These calculated values have been blurred a little, so none is exact.

At the approximate r2SCAN level, the upper-bound estimate of the three-dimensional migration energy barrier for Cl migration by the interstitial mechanism in GeO2 (P3121, α-quartz, charge -1) is 0.3 eV.
The predicted upper-bound estimate of the three-dimensional migration energy barrier for Zr migration by the interstitial mechanism in HfSiO4 (I41/amd, zircon-type, charge +2), using approximate r2SCAN, is 2.26 eV.
We consider O_i migration in 4H-silicon carbide (P63mc, doubly negative), for which the approximate r2SCAN upper-bound estimate of the three-dimensional migration energy barrier is 3.3 eV.
The short answer is that the approximate r2SCAN upper-bound estimate of the three-dimensional migration energy barrier for Be_i migration in ordered crystalline IGZO (P2/m, doubly positive) is 3.7 eV.
For Ar_i migration in corundum alumina (R-3c, net charge 0) (remark: The lowest form's or the saddle's largest moves, in the smaller cell and then in HSE06, add up to over 0.8 Å, so HSE06's value is less sure), approximate r2SCAN gives the upper-bound estimate of the three-dimensional migration energy barrier as about 2.8 eV.
The approximate r2SCAN data give the upper-bound estimate of the three-dimensional migration energy barrier for As_i migration in gallium nitride (GaN) (singly negative) (remark: In r2SCAN a form with the displaced host atom further from the guest, or the host further rearranged, lies up to 0.3 eV below the lowest compact form) as 2.22 eV.
At the approximate r2SCAN level, the (0 0 1) in-plane migration barrier (upper bound) for the zirconium–vacancy pair moving on the gallium sublattice in β-gallium oxide (C2/m, doubly negative) (remark: r2SCAN's barrier changed by -0.36 eV from the smaller supercell to the larger, so it may not be converged in the cell's size) is 3.32 eV.
For reference, the approximate r2SCAN upper-bound estimate of the three-dimensional migration energy barrier for Mo_i migration in rutile germanium dioxide (P42/mnm, net charge +5, unpaired electrons: 1) (remark: r2SCAN's barrier changed by +0.49 eV from the smaller supercell to the larger, so it may not be converged in the cell's size) is about 2.99 eV.
Approximate r2SCAN puts the upper-bound estimate of the three-dimensional migration energy barrier for Cr_i migration in rutile titanium dioxide (P42/mnm, triply positive, unpaired electrons: 3) (remark: By the program's test, r2SCAN's top is a crossing of two electronic states, and not a smooth saddle) at 1.52 eV.
Approximate r2SCAN | Au migration by the vacancy mechanism in TaN (P-6m2, WC-type, on Ta's site, paired with a vacancy of Ta) | upper-bound estimate of the three-dimensional migration energy barrier | about 4.1 eV
